Machine-learning estimates, not calculations

Formula	Symmetry	System	Functional	Result
baddeleyite-type HfO2	-	Nb on Hf's site next to Ti on Hf's site	ML-predicted HSE06	binding energy (positive if they attract) (Nb_Hf(+1) + Ti_Hf(-1) → Nb_Hf–Ti_Hf(0)) 0.34 eV
SiC	F-43m	N_C-V_C pair, q = +3, 3C	ML-r2SCAN	migration enthalpy 4.76 eV
alpha-Al2O3	R-3c	complex of substitutional Y on the Al site and Re at a site normally held by Al at nearest-neighbour separation	surrogate HSE06	binding energy for Re_Al(+4) + Y_Al(0) → Re_Al–Y_Al(+4) 0.08 eV